Machine-learning estimates, not calculations

nickel monosilicide (111)/tungsten monoboride (001) junction
functional: surrogate r²SCAN+rVV10
work of separation: 3.6 J/m^2

Pnnm Pd2B(110) on Cmcm HfGe2(001)
functional: surrogate r²SCAN+rVV10
work of separation: 2.32 J/m^2

Cmcm FeAl6(001) on P4/mbm V3B2(100)
functional: surrogate r²SCAN+rVV10
work of separation: 4.12 J/m^2

thallium(0001)/t-ZrO₂(001) junction
functional: surrogate r²SCAN+rVV10
remark: this method failed a lab check: work of separation
work of separation: 0.46 J/m^2

lead(001) on an anti-CdI2-structured tantalum hemicarbide (0001) substrate
functional: surrogate r²SCAN+rVV10
remark: this method has passed no lab check, and failed one on pairs that react
work of separation: 2.56 J/m^2

copper(I) bromide (100)/zinc gallate (100) junction
functional: surrogate r²SCAN+rVV10
work of separation: 1.15 J/m^2

potassium antimonide (0001)/cubic cadmium sulfide (110) junction
functional: surrogate r²SCAN+rVV10
work of separation: 0.43 J/m^2

tetragonal yttrium disilicide (103)/scandium monogermanide (010) junction
functional: surrogate r²SCAN+rVV10
work of separation: 1.76 J/m^2

dititanium nitride (110)/Ru₂B₃(10-12) junction
functional: surrogate r²SCAN+rVV10
work of separation: 5.46 J/m^2

Ba₂Nb₅O₉(001)/InGaP₂(100) [zincblende (110)] junction
functional: surrogate r²SCAN+rVV10
remark: this method failed a lab check: work of separation
work of separation: 0.94 J/m^2

tungsten(110) on a rutile-structured ruthenium dioxide (101) substrate
functional: surrogate r²SCAN+rVV10
remark: this method has passed no lab check, and failed one on pairs that react
work of separation: 4.68 J/m^2

ruthenium diboride (110)/barium oxide (100) junction
functional: surrogate r²SCAN+rVV10
remark: this method failed a lab check: work of separation
work of separation: 0.98 J/m^2

Mo₃Al₂C(110)/tantalum disilicide (10-10) junction
functional: surrogate r²SCAN+rVV10
work of separation: 4.02 J/m^2

SrPd₅(10-10)/CoSn(10-10) junction
functional: surrogate r²SCAN+rVV10
work of separation: 3.58 J/m^2

Imm2 Cu2GeTe3(010) on I4/mcm CuAl2(211)
functional: surrogate r²SCAN+rVV10
work of separation: 1.15 J/m^2

ZrNi₃(10-11)/ScPt(110) junction
functional: surrogate r²SCAN+rVV10
work of separation: 3.53 J/m^2